Formula & Symmetry & Functional & Resistivity ρ at 300 K [μΩ cm] \\
\hline
Hf2Ti2C3 & C2/m & ML-r²SCAN & 20.8 \\
Co2SrSb2 & I4/mmm, #139 & ML-GGA-PBEsol & 30.0 \\
RhPdBi2Yb & C2/c, #15 & ML-PBEsol + SOC & 61 \\
FeMgY2C & P4/mmm, #123 & ML-PBEsol + SOC & 49 \\
WSnS2 & P63/mmc, #194 & ML-PBEsol + SOC & 22.5 \\
PtCo7 & Fmm2, #42 & ML-r²SCAN & 5.2 \\
GaIn2Hf & I4/mmm, #139 & ML-PBEsol + SOC & 16.7 \\
ordered TaTe1.5S0.5 & P-1, #2 & ML-PBEsol + SOC & 140 \\
Yb4MgCdSi4 & P4/mbm & ML-r²SCAN & 38.9 \\
Li4ZnSi & P-1 & ML-r²SCAN & 32.1 \\
Zn3PtPd2 & P4/mmm, #123 & ML-r²SCAN & 4.42 \\
InCu2Ti & Fm-3m, #225 & ML-r²SCAN & 17.4 \\
Y4CPSe2 & P2/m, #10 & ML-r²SCAN & 25.3 \\
RhPt2Ni2ScLa16 & C2/m, #12 & ML-r²SCAN & 176 \\
Ru3Ta & I422, #97 & ML-GGA-PBEsol & 32.8 \\
Cu4Ho3Ge4 & Immm, #71 & ML-r²SCAN & 20.3 \\
ScSiIrAu & Cmm2, #35 & ML-r²SCAN & 40.6 \\
La4Sb3 & I-43d & ML-PBEsol + SOC & 167 \\
InNi4Y4 & C2/m, #12 & ML-r²SCAN & 54 \\
Zr5ScO6 & C2/m, #12 & ML-r²SCAN & 60 \\
Ni2SnS & Pbcm, #57 & ML-PBEsol + SOC & 33.5 \\
Li8Y24C7N21 & R-3m & ML-GGA-PBEsol & 69 \\
Rh3EuGe7 & R-3c, #167 & ML-r²SCAN & 71 \\
PNiGa & Pnma, #62 & ML-r²SCAN & 31.7 \\
Hf7Si2SnC & Pca21, #29 & ML-r²SCAN & 71 \\
Fe4LaSi2 & I4/mcm, #140 & ML-GGA-PBEsol & 60 \\
Mo3Fe & Pm-3n & ML-PBEsol + SOC & 57 \\
AlSb & Fm-3m, #225 & ML-r²SCAN & 24.4 \\
ZnSrSi2B & Cm, #8 & ML-r²SCAN & 24.8 \\
CoTa3B5 & P-62c, #190 & ML-r²SCAN & 36.5 \\
Rh12Y2P7 & P-6m2, #187 & ML-r²SCAN & 107 \\
MgLi2Ge3 & Cmcm, #63 & ML-r²SCAN & 29.2 \\